Formula  Symmetry  Case  Theory  Remark  Result
P0.8Si0.2O1.75N0.44 deposited on 4H-SiC  -  -  ML-r2SCAN with hybrid band edges  a learned potential made the glass; this method failed a lab check  conduction-edge offset (insulator relative to the semiconductor) 4.01 eV
A15 tungsten  -  Ga at infinite dilution  ML-r2SCAN meta-GGA  -  solution enthalpy referenced to the pure solute element 0.50 eV
tetragonal Ba-Ag-Zn compound BaAg4Zn4  I4/m  (3 1 0) surface  ML-DFT (PBEsol)  -  electron work function 3.59 eV
triclinic Zr10ON10  P1  O/N site exchange, charge: 0  ML-r2SCAN+U  -  formation energy of a close antisite pair -0.24 eV
hexagonal Hf-Au compound Hf5Au3  P63/mcm  (21-32) surface  ML-r2SCAN meta-GGA  -  surface energy σ 1.88 J/m^2
tetragonal lithium bismuth sulfide (Li7BiS2)  I41/amd  -  ML-r2SCAN and r2SCAN+rVV10  -  total (electronic + ionic) dielectric constant 13.1
amorphous Ge13Ga4Se83  -  -  ML-HSE06 hybrid DFT  a learned potential made the glass  estimated band gap excluding tail states 2.21 eV
zirconium(0001) coating on calcium fluoride (110)  -  -  ML-r2SCAN+rVV10 with HSE06 band edges  -  n-type Schottky barrier height 2.75 eV
holmium nitride (100) with a Ca4As2O(001) overlayer, lattice match 2  -  -  ML-r2SCAN+rVV10 with HSE06 band edges  4f levels left out  VBO (film relative to the substrate) 0.16 eV
Ga0.4375Al0.5625As/Al0.875In0.125As heterojunction grown on AlAs0.3125P0.6875(001)  -  -  ML-HSE06 + spin-orbit coupling  this method failed a lab check  VBO (first layer relative to the second layer) 0.13 eV
BaGeTeO6  P-6c2  neutral Te vacancy, Te-rich  ML-r2SCAN meta-GGA  -  E_f 10.55 eV
tetragonal Zr-Rh-Cr compound ZrRhCr2  P4/mmm  -  ML-r2SCAN meta-GGA  -  ωp 3.66 eV
tetragonal Co-Ni-Ga compound Co3Ni12Ga  P4/mmm  (0 0 1) surface  an ML model of the study of adsorption in HSE06 (starting from r2SCAN's structures)  -  ΔE_H* (HSE06) -0.59 eV
non-crystalline Mg0.76Si0.24O1.01N0.15  -  -  ML-r2SCAN meta-GGA  a learned potential made the glass  energy of formation (E_form) -2.60 eV atom⁻¹
tin dioxide (110) with an InGaO3(11-20) overlayer, lattice match 2  -  -  ML-r2SCAN+rVV10 with HSE06 band edges  -  VBO (film relative to the substrate) 0.43 eV
tetragonal cadmium zinc lead arsenide (CdZnPb2As4)  I-4  (1 1 4) surface  ML-r2SCAN meta-GGA  -  surface energy σ 0.51 J/m^2
triclinic rubidium aluminum bromide (RbAlBr3)  P-1  (0 1 0) surface, from the bulk band edges  ML-HSE06 hybrid DFT  -  ionization potential 6.36 eV
hexagonal lanthanum titanium oxide (La2Ti4O11)  P63  -  ML-r2SCAN meta-GGA  -  formation energy per atom -3.48 eV atom⁻¹
tetragonal cadmium telluromolybdate (CdMoTeO6)  P-421m  N atom occupying an O lattice site (N_O)  ML-HSE06 hybrid DFT  further charges may be stable  (1+/0) thermodynamic transition level above the valence band edge 1.38 eV
tetragonal beryllium diphosphide (BeP2)  P43212  P vacancy (V_P)  ML-r2SCAN with HSE06 band edges  further charges may be stable  (1+/0) thermodynamic transition level above the valence band edge 0.84 eV
melt-quenched amorphous 82.1SiO$_{2}$·12.6TiO$_{2}$·5.3Al$_{2}$O$_{3}$  -  -  ML-r2SCAN meta-GGA  a learned potential made the glass  estimated band gap including tail states 3.45 eV
hexagonal KZr2O2N  P63/mmc  -  ML-r2SCAN meta-GGA  -  estimated energy gap 0.00 eV
AlGa3Ge3  P-6m2  (0001) surface  ML-r2SCAN meta-GGA  -  electron work function 4.49 eV
tetragonal lanthanum platinum indium silicide (La2Pt4InSi3)  P-4m2  -  ML-r2SCAN meta-GGA  -  bulk elastic modulus 142 GPa